Estimates from a network trained on simulations:

Calculations on monoclinic Al2 As4 Ba3 Rh2 Sn2 [No. 11] with ML-r²SCAN yield an ε2^inter(1 eV) of 14.8.
Calculations on GdZn2 [Imma] with ML-r²SCAN yield an ε2^inter(1 eV) of 36.5.
With ML-r²SCAN, we obtain for La13Ga3Ge3Rh8 [Cc] an ε2^inter(1 eV) of 32.2.
With ML-r²SCAN, we obtain for orthorhombic Ba1 Ga10 Te1 [No. 47] an ε2^inter(1 eV) of 60.
With ML-r²SCAN, we obtain for CaGa2Bi [P4/mmm] an ε2^inter(1 eV) of 51.2.
With ML-r²SCAN, we obtain for orthorhombic Mg5 Ni6 P1 [No. 71] an ε2^inter(1 eV) of 25.6.
With ML-r²SCAN, we obtain for tetragonal Ag1 Hf2 Pt9 [No. 123] an ε2^inter(1 eV) of 24.8.
With ML-r²SCAN, we obtain for rhombohedral Ga4 Mn2 Sc1 [No. 166] an ε2^inter(1 eV) of 35.1.
Calculations on trigonal La3 Mg1 Sc2 [No. 164] with ML-r²SCAN yield an ε2^inter(1 eV) of 43.1.
Calculations on orthorhombic Hg1 Li1 Pb2 [No. 65] with ML-r²SCAN yield an ε2^inter(1 eV) of 44.2.
Calculations on monoclinic Ca6 Fe3 Mo3 O21 Pt2 [No. 8] with ML-r²SCAN yield an ε2^inter(1 eV) of 2.09.
Calculations on LaRh4Si6 [I-42m] with ML-r²SCAN yield an ε2^inter(1 eV) of 13.1.
Calculations on tetragonal Au5 Pd1 Si1 [No. 123] with ML-r²SCAN yield an ε2^inter(1 eV) of 28.3.
Calculations on tetragonal Ag1 Rb1 Sb2 [No. 139] with ML-r2SCAN+rVV10 yield an ε2^inter(1 eV) of 14.1.
With ML-r²SCAN, we obtain for tetragonal Ge1 Nb2 Zr3 [No. 123] an ε2^inter(1 eV) of 46.0.
Calculations on cubic Al1 Ga1 Sc1 Y1 [No. 216] with ML-r²SCAN yield an ε2^inter(1 eV) of 19.0.